| Crystal | Method | Remark | Separation work [J/m^2] |
|---|---|---|---|
| P-62m NaO(0001) on R-3m KTbS2(0001), fit 2 | ML-r2SCAN+rVV10 | this method failed a lab check | 0.7 |
| P6_3/mmc boron nitride (0001) covered by P6/mmm ThIr5(10-10) | ML-r2SCAN+rVV10 | this method failed a lab check | 0.6 |
| Pnma lanthanum yttrium oxide (110) covered by Pm-3m Ti3AlC(100) | ML-r2SCAN+rVV10 | this method failed a lab check | 1.9 |
| P-3m1 calcium magnesium nitride (0001) covered by Fm-3m sodium fluoride (100), lattice match 2 | ML-r2SCAN+rVV10 | this method failed a lab check | 0.4 |
| C2/m gallium oxide (100) covered by Fm-3m potassium hexachloropalladate(IV) (111) | ML-r2SCAN+rVV10 | this method failed a lab check | 0.3 |
| F-43m zinc selenide (110) covered by Immm LiC(112) | ML-r2SCAN+rVV10 | this method failed a lab check | 0.6 |
| Fm-3m copper(111) covered by Fm-3m rhodium(100), lattice match 3 | ML-r2SCAN+rVV10 | this method failed a lab check | 4.2 |
| I4/mcm W5Si3(110) on Cmcm ScGe2(010) | ML-r2SCAN+rVV10 | this method failed a lab check | 3.8 |
| P63/mmc Er(0001) on P-4m2 InGaSb2(100) [zincblende (110)] | ML-r2SCAN+rVV10 | this method failed a lab check | 2.1 |
| Pnma lanthanum lutetium oxide (111) covered by I4/mmm diplatinum silicide (100) | ML-r2SCAN+rVV10 | this method failed a lab check | 1.6 |
| Fm-3m barium selenide (100) covered by P-3m1 MgO2H2(0001) | ML-r2SCAN+rVV10 | this method failed a lab check | 0.4 |
| P-6m2 tungsten mononitride (10-10) covered by Pm-3m nickel monoaluminide (110) | ML-r2SCAN+rVV10 | this method failed a lab check | 1.8 |
| Fm-3m lead selenide (100) covered by R-3m Bi4Se3(0001) | ML-r2SCAN+rVV10 | this method failed a lab check | 0.4 |
| P-6m2 gallium selenide (0001) covered by Pnma Ru2Si(001) | ML-r2SCAN+rVV10 | this method failed a lab check | 0.7 |
| Fm-3m hafnium oxide (110) covered by P6_3/mmc Pt2B(10-10) | ML-r2SCAN+rVV10 | this method failed a lab check | 1.9 |
| F-43m gallium nitride (100) covered by P-6m2 tungsten mononitride (0001), lattice match 2 | ML-r2SCAN+rVV10 | this method failed a lab check | 5.7 |
| I4/mmm Cs2HgO2(001) covered by Pm-3m PrCd(100) | ML-r2SCAN+rVV10 | this method failed a lab check | 1.6 |
| Pnma SrCaSn(001) covered by Fm-3m calcium fluoride (110) | ML-r2SCAN+rVV10 | this method failed a lab check | 0.9 |
| Fm-3m lead sulfide (100) covered by C2/m lutetium pyrosilicate (010) | ML-r2SCAN+rVV10 | this method failed a lab check | 1.0 |
| F-43m copper(I) chloride (100) covered by P4/mmm MnPd(001), lattice match 2 | ML-r2SCAN+rVV10 | this method failed a lab check | 1.6 |
| I4/mmm K2MgH4(001) on I-42d ZnSiAs2(101), fit 2 | ML-r2SCAN+rVV10 | this method failed a lab check | 0.4 |
| P-3m1 BaMg2As2(10-11) covered by R-3m KNdTe2(0001) | ML-r2SCAN+rVV10 | this method failed a lab check | 0.4 |
| P-4m2 CdZnTe2(100) [zincblende (110)] covered by F-43m ScNiSb(100) | ML-r2SCAN+rVV10 | this method failed a lab check | 1.4 |
| Imma BaAg2(011) on Fm-3m ZrO2(110) | ML-r2SCAN+rVV10 | this method failed a lab check | 1.0 |